ML estimates

[ML-r2SCANh] orthorhombic Ba2 O5 S1 (space group Ibam) (remark: without LO-TO splitting): top optical phonon = 1140 cm-1
[ML-r²SCAN] triclinic La7 Nb24 O72 Pd1 (space group P1), temperature: 300: mean lattice thermal conductivity with one isotope of each element at 300 K by the Boltzmann equation in r2SCAN = 2.3 W/(m K)